Output of a DFT surrogate for known or invented materials:

We ran ML-r2SCAN+U on NpAgNaCl₆ [P-31c] and found that its estimated band gap is 1.76 eV.